Estimated by a model fitted to DFT

Within surrogate r²SCAN+rVV10, SnO(001) covered by Hf2N2S(01-11) is found to have an interfacial work of separation of 0.27 J/m^2.

Within surrogate r²SCAN+rVV10, Mg3NF3(100) covered by ZrCoBi(110) is found to have an interfacial work of separation of 0.95 J/m^2.

Within surrogate r²SCAN+rVV10, AgMg(110)/β-YF3-structured YF3(111) (remark: this method failed a lab check: a work of adhesion's change between two substrates) is found to have an interfacial work of separation of 0.73 J/m^2.

monoclinic HfZrO4(001) [ferroelectric hafnia (100)] covered by Ti2GaC(0001) was studied in surrogate r²SCAN+rVV10 (remark: this method failed a lab check: work of separation), where its interfacial work of separation equals 3.28 J/m^2.

Within surrogate r²SCAN+rVV10, I41/amd MoB(001) on I-42d SiO2(110) (remark: this method failed a lab check: work of separation) is found to have an interfacial work of separation of 1.68 J/m^2.

Within surrogate r²SCAN+rVV10, CaHBr(001) covered by ScGe2(001) (remark: this method failed a lab check: work of separation) is found to have an interfacial work of separation of 0.35 J/m^2.

TiAl(101)/SiO2(001) (α-cristobalite type) was studied in surrogate r²SCAN+rVV10 (remark: this method failed a lab check: a work of adhesion's change between two substrates), where its interfacial work of separation equals 2.42 J/m^2.

Within surrogate r²SCAN+rVV10, HfC(100) covered by YbSi2(10-11) is found to have an interfacial work of separation of 1.62 J/m^2.

Within surrogate r²SCAN+rVV10, Fd-3m SrPd2(110) on I-4 Zr3Te(100) is found to have an interfacial work of separation of 2.7 J/m^2.

Ca3SnO(110) covered by HoS(100) was studied in surrogate r²SCAN+rVV10 (remark: this method failed a lab check: work of separation), where its interfacial work of separation equals 0.77 J/m^2.

Within surrogate r²SCAN+rVV10, Ag2GeS3(110) covered by V3S(110) (remark: this method failed a lab check: work of separation) is found to have an interfacial work of separation of 2.09 J/m^2.

Within surrogate r²SCAN+rVV10, Na2Te(110) covered by Ar(110) is found to have an interfacial work of separation of 0.1 J/m^2.